Machine-learning estimates, not calculations

Compound  Symmetry  Case  Method  Remark  Transition level above valence band (-1/-2) [eV]
zinc-blende InP  F-43m  Ag on In's site next to Sc on In's site  surrogate DFT-HSE06  shallow levels aren't counted  0.59